Properties predicted by machine learning

At the ML-HSE06 on a learned potential's paths level, sulfur vacancy migration in K3Bi3PuS8 (R-3m) (ion charge: -2, path: the easiest) shows an activation energy for migration of 1.0 eV.
According to ML-r2SCAN on a learned potential's paths, O migration by the interstitial mechanism in NbTi4O3 (P63/mmc) (path: the easiest) has an activation energy for migration of 1.8 eV.